Estimates, from a fitted model

# ML-estimated highest phonon frequency [wavenumbers]; ML-estimated volume per atom [Å³ per atom]
Rb2Hf0.992Re0.008Cl6, 320, 29
Hf2Te4Br2O11, 770, 17.7
trigonal MoOSe [P3m1], 600, 15.7
cubic YF2 [Fm-3m], 380, 14.5
cubic Cd3Ti4CaO12 [Im-3], 770, 11.2
TlK2TeI3, 160, 42
Co2NiSe4, 280, 16.4
Ba2Al2Se5, 440, 29
FeCsS2O8, 1300, 15.1
Ca0.04Mg0.96CO3, 1500, 9.5
AgC2BrN2, 2100, 19.0
Mg0.9Cd0.1C2 [P42/mnm], 2000, 13.3
SnGaBr3Cl2, 310, 31
Co2ScSbO6, 720, 10.9
AuC2N2Cl, 2300, 18.7
Ba2CuIn6O15S, 950, 13.9
PdYbO3, 590, 11.6
Ho7AuI12, 180, 36
NaSeSn2, 190, 28
CdHOF, 2100, 11.3
BaC, 1100, 30
Sn3FeC8Se7Br5, 1300, 27
Te3Al9As8Sb3, 380, 25
Sr1.5Ba0.5Fe0.97Te0.89S6, 420, 25
Co6SmGe4, 340, 13.7
Sr2Fe0.5Ni0.5Te0.91O6, 760, 12.5
Y3As5Pb2O16, 860, 14.8
Tm2SrSi3O10, 1100, 12.8
NaClF6, 730, 13.9
tetragonal PdLi2Cl6 [P4/mnc], 380, 21
Ga0.4Y1.6O3, 670, 13.6
NaP3 [Pnma], 570, 23